{"formula": "Sr6Cr2Cu2Sb4PdO24", "sg": "P212121", "xc": "ML-DFT (r2SCAN)", "estimated change in the smallest direct energy gap per unit volumetric strain [eV]": -0.27}